# Surrogate-model predictions for known or invented materials (not simulated directly)

Compound & Symmetry & System & Theory & Ionization potential (IP) [eV] \\
\hline
monoclinic ordered Mg$_{0.5}$Zn$_{0.5}$Te$_{0.25}$Se$_{0.75}$ & C2 & (101) facet, from the bulk band edges & ML-HSE & 6.35 \\
K2NaAl3GaAs5 & P31c & (2-1-12) surface, from the bulk band edges & ML-r2SCAN+rVV10 & 3.99 \\